Properties predicted by machine learning for real and hypothetical materials.

With ML-DFT-r2SCAN, we obtain for Mg3ZnIn2Ge6 (P3m1) a compression modulus of 56 GPa.
Calculations on amorphous Ti22.3Si13.1O52.3N12.3 with ML-DFT-r2SCAN (remark: a learned potential made the glass) yield an E_form of -2.54 eV atom⁻¹.
Calculations on a (112) slab of Zr5Ga2Si (I4/mcm) with ML-DFT-r2SCAN yield an electron work function of 3.58 eV.
Calculations on a (011) slab of NbCoB (Cmcm) with ML-DFT-r2SCAN yield an electron work function of 4.31 eV.
Calculations on BaPdS2(010) [Cmcm] covered by CoSi2(111) [Fm-3m] with ML-r2SCAN+rVV10 with HSE06 band edges (remark: this method failed a lab check) yield a Schottky barrier to the conduction band of 0.21 eV.
With ML-DFT-r2SCAN, we obtain for K5Mg4Ga (P4/mmm) a predicted band gap E_g of 0.00 eV.
Calculations on nitrogen on the oxygen site (N(O)) in Li2PdO2 (Immm) with ML-r2SCAN with HSE06 band edges (remark: further charges may be stable) yield a (0/-) acceptor level above the valence band of 2.22 eV.
With ML-DFT-r2SCAN, we obtain for the ScGa3/AlSb(001) metal-semiconductor junction an interface energy of 0.49 J m⁻².
With ML-r2SCAN+rVV10, we obtain for amorphous Al-Ca-Si-O (cation ratio Al:Ca:Si = 80:10:10) (remark: a learned potential made the glass) an E_form of -3.22 eV atom⁻¹.
Calculations on BaCrSi(PO4)3 (R-3) with ML-r2SCAN+U (remark: without LO-TO splitting) yield a highest phonon wavenumber at q = 0 (without LO–TO splitting) of 1235 cm^-1.
Calculations on Mg4PtRh3 (R-3m) with ML-DFT-r2SCAN yield a compression modulus of 133 GPa.
With an ML model of a dielectric-dependent hybrid + SOC, we obtain for the β-Al1.5In0.25Ga0.25O3–β-Al1.25Ga0.75O3 heterointerface, pseudomorphic on β-Al1.25In0.25Ga0.5O3(−201) (remark: this method failed a lab check) an E_v(first layer) - E_v(second layer) of 0.15 eV.
With ML-DFT-r2SCAN, we obtain for YCuMgSe3 (P21/m) a m_h of 0.91 mₑ.
Calculations on a-GaLaO3 on top of GaSb with ML-r2SCAN with hybrid band edges (remark: a learned potential made the glass; this method failed a lab check) yield an electron injection barrier of 1.67 eV.
Calculations on amorphous Te-Ag (17 at.% Ag, balance Te) with ML-r2SCAN+rVV10 (remark: a learned potential made the glass) yield an elastic modulus (E) of 27.1 GPa.
With ML-r2SCAN+rVV10, we obtain for Ge2Sb5 (P-3m1) a predicted band gap E_g of 0.00 eV.
With ML-DFT-r2SCAN, we obtain for amorphous Ta-Bi-Te-O (cation ratio Ta:Bi:Te = 69:19:12) (remark: a learned potential made the glass) a low-frequency dielectric constant of 21.4.
With ML-DFT-r2SCAN, we obtain for an isolated Ti solute atom in Mn (manganese) (P4132) a solution energy referenced to the solute's elemental chemical potential of -0.20 eV.
With ML-DFT-r2SCAN, we obtain for CoSc2O4 (Fd-3m) a compression modulus of 167 GPa.
With ML-r2SCAN with hybrid band edges, we obtain for amorphous Ho0.9B0.1O0.6N0.6 on GaN (remark: a learned potential made the glass; this method failed a lab check; 4f levels left out) an electron injection barrier of 0.69 eV.
With ML-DFT-r2SCAN, we obtain for Hf9Nb2ZnN12 (Pm) (remark: without LO-TO splitting) a highest phonon wavenumber at q = 0 (without LO–TO splitting) of 631 cm^-1.
With ML-r2SCAN+U, we obtain for LiNaUF8 (I-4) (remark: without LO-TO splitting) a highest phonon wavenumber at q = 0 (without LO–TO splitting) of 624 cm^-1.
Calculations on a (110) slab of BaYB12 (Fm-3m) with ML-DFT-r2SCAN yield a surface energy per unit area of 2.17 J m⁻².
Calculations on Ag2AuIrS4 (Pbam) with ML-DFT-r2SCAN yield an average lattice thermal conductivity κ_L at 300 K without isotope scattering (Boltzmann transport equation, r2SCAN) of 8.5 W/m-K.
Calculations on a (001) slab of Tb4PdCu3 (Pmm2) with an ML model of the study of adsorption in HSE06 (starting from r2SCAN+rVV10's structures) yield an E_ads(H) from HSE06 of -0.65 eV.
With ML-r2SCAN+rVV10 with HSE06 band edges, we obtain for 1L-BiOCl in contact with ZrTe2 (remark: this method failed a lab check) a Schottky barrier to the conduction band of 0.32 eV.
Calculations on amorphous Se-La-S (27 at.% La and 22 at.% S, balance Se) with ML-r2SCAN with HSE06's shift (remark: a learned potential made the glass; this method failed a lab check) yield a predicted Tauc gap energy E_T of 2.11 eV.
With ML-r2SCAN+rVV10, we obtain for amorphous Al-Sc-Hf-O (cation ratio Al:Sc:Hf = 58:34:8) (remark: a learned potential made the glass) an E_form of -3.47 eV atom⁻¹.
Calculations on Ga32As8P23N (I222) (at T = 300 K) with ML-DFT-r2SCAN yield a lattice thermal conductivity κ_l in the absence of isotopic disorder of 30.4 W/m-K.
Calculations on a neutral missing oxygen atom (V(O)) in Gd5Ge3O (P63/mcm) (O-rich) with ML-DFT-r2SCAN yield a formation enthalpy of 6.07 eV.
With ML-DFT-r2SCAN, we obtain for a (0001) slab of Rb3HoSc2O6 (P63/mcm) (remark: 4f levels left out) an ionization potential of 1.51 eV.
With ML-HSE06 + SOC, we obtain for the Si0.1875Ge0.8125–Zn0.0625Cd0.25Mg0.6875Se heterointerface, pseudomorphic on Al0.125Ga0.875As(001) (remark: this method failed a lab check) an E_v(first layer) - E_v(second layer) of 1.81 eV.